Rough figures, taken from calculations and perturbed at random

Formula; Space group; Case; Functional; Remark; Result
alpha-quartz SiO2; P3221; Sn at a Si site next to a K_i interstitial; approximate HSE06; "the host may rearrange around Sn_Si–K_i(-1); the host may rearrange around K_i(-1)"; energy lowering upon pairing, Sn_Si(0) + K_i(-1) → Sn_Si–K_i(-1) 5.04 eV
wurtzite AlN; -; hydrogen interstitial beside beryllium on the aluminum site; approximate HSE06; -; thermodynamic 0/-2 level above the valence band 5.13 eV
wurtzite GaN; -; 1NN complex of Si occupying one Ga site with In occupying one Ga site; approximate HSE06; -; energy released by the reaction In_Ga(0) + Si_Ga(+1) → In_Ga–Si_Ga(+1) 0.66 eV
zinc-blende SiGe; -; complex of phosphorus replacing a silicon atom and phosphorus in place of one silicon atom, an ordered alloy; approximate HSE06; "P_Si–P_Si(0) can rearrange into a lower defect; P_Si–P_Si can rearrange into a lower defect; at or just beyond a band edge in HSE06"; E(+1/0) − E_VBM 0.83 eV
hexagonal La2O3; -; complex of an Al atom occupying a La site and Y on the La site; approximate HSE06; the host may rearrange around Al_La–Y_La(+1); +1/0 level relative to the VBM 0.79 eV
AlAs; F-43m; C in interstitial configuration carrying total charge 0, zinc-blende, unpaired electrons: 2; approximate r2SCAN; "The search reached its limit of time before it had tried every likely hop, so a lower path is likelier than usual; If the spin changes on the way, to 0 unpaired electrons, the barrier in r2SCAN could be as low as 0.93 eV; If the spin changes on the way, to 0 unpaired electrons, the barrier in HSE06 could be as low as 0.80 eV"; energy barrier for diffusion (excluding formation) (in all three dimensions) 1.45 eV
ZnSe; -; +3 state of mobile interstitial Ga, zinc-blende; approximate HSE06; -; migration energy (in all three dimensions) 2.41 eV
bulk 2H-MoS2; -; single F atom replacing S immediately neighbouring a single N atom replacing S; approximate HSE06; -; binding energy (positive if they attract) (F_S(+1) + N_S(-1) → F_S–N_S(0)) 0.91 eV
h-BN; -; B on N's site next to N on B's site; approximate HSE06; -; thermodynamic 0/-2 level above the valence band 3.53 eV
Hf0.5Zr0.5O2 in hafnia's polar orthorhombic form, with Hf and Zr in alternate (001) planes; -; F-on-O substitution in the first coordination shell of Ta at a site normally held by Hf; approximate HSE06; "F_O–Ta_Hf(-6) may not be converged; some electrons of F_O–Ta_Hf(-6) may be the host's own"; ε(-2/-6) referenced to the valence band edge 4.95 eV
4H-SiC; -; N atom occupying a C site paired with an O_C substitution; approximate HSE06; -; binding energy (positive if they attract) (between neutral defects) 0.42 eV
Si; Fd-3m; Fe(i) in charge state 0, diamond-cubic, unpaired electrons: 2; approximate r2SCAN; -; migration barrier (in all three dimensions) 0.57 eV